crystal, symmetry, system, functional, remark, ionization potential [eV]
ZnInGaSe₄(100) slab, I4̄, -, ML-r²SCAN, -, 6.07
ZnWO₄(101) slab, I4₁/a, -, ML-r²SCAN, -, 7.50
Ba₃SrNb₂O₉(101̄4) slab, P6₃/m, -, ML-r²SCAN, -, 5.05
C16H14N4S2, Pc, (10-1) surface, ML-r2SCAN+rVV10, -, 5.23
Hf₂Ta₂O₉(120) slab, Amm2, -, ML-r²SCAN, -, 7.17
AgBiO₂(110) slab, Pca2₁, -, ML-r²SCAN, -, 4.85
KNaTe(001) slab, Pnma, -, ML-r²SCAN, -, 3.59
AuSc₃O₆(110) slab, P1̄, -, ML-r2SCAN+rVV10, -, 6.72
CsScTe₂(100) slab, I4/mcm, -, ML-r2SCAN+rVV10, -, 5.20
CaSiAs2S6, Cm, (010) surface, ML-r2SCAN+rVV10, -, 5.82
CoRh₂GeO₆(112̄0) slab, R3, -, ML-r2SCAN+U, -, 5.83
TlCaReO₅(110) slab, Cmcm, -, ML-r²SCAN, -, 6.21
Na₂₂In₇Pd₂S₂₄(001) slab, C2/c, -, ML-r²SCAN, -, 4.08
PrCrSeO₆(101̄2) slab, P3̄1c, -, ML-r2SCAN+U, 4f levels left out, 5.38
NaAlO2, Pna21, (010) surface, ML-r²SCAN, -, 5.29
Li₃Sc₂TiSe₂S₄(010) slab, P1, -, ML-r2SCAN+rVV10, -, 4.59
Hg₂CdZn₂Te₅(100) slab, Cmc2₁, -, ML-r2SCAN+rVV10, -, 5.35
Rb4NpO5, I4, (001) surface, ML-r²SCAN, -, 2.23
Li₂HfTeO₆(101) slab, P4/n, -, ML-r²SCAN, -, 6.26
Tl₂BaSe₂(0001) slab, R3̄m, -, ML-r2SCAN+rVV10, -, 4.30
Cs2KHoF6, Fm-3m, (100) surface, ML-r2SCAN+U, 4f levels left out, 7.05
AgBi₂TaTe₂O₁₀(101̄) slab, P1̄, -, ML-r²SCAN, -, 5.07
NaTiVO5, C2/c, (130) surface, ML-r²SCAN, -, 7.10
AgSr₂BiF₈(112) slab, I4/mmm, -, ML-r²SCAN, -, 6.15